Values estimated by a neural network for known or invented materials (not simulated directly).

* monoclinic Tl2GeSe4 (space group C2/m): ML-r²SCAN net magnetic moment μ 0.000 μ_B/atom